Predictions of a model fitted to DFT for possibly hypothetical materials (not calculations).

compound; space group; case; functional; remark; result
Sc3GaGeSe3; Pm-3m; (100) surface; ML-r2SCAN; -; surface energy γ 0.5 J/m²
monolayer MoSi2N4 on NbSe2; -; -; ML-r²SCAN+rVV10 with HSE06 band edges; this method failed a lab check; electron injection barrier 1.9 eV
BiAs3Se6; P21/m; -; ML-r2SCAN; -; heat of formation -0.2 eV atom⁻¹
Sr0.5Ca0.5SnO3/SrHf0.25Ti0.75O3 on BiSc0.75In0.25O3(001); -; -; an ML model of a dielectric-dependent hybrid + spin-orbit coupling; this method failed a lab check; VBM of the first layer relative to the second layer -0.8 eV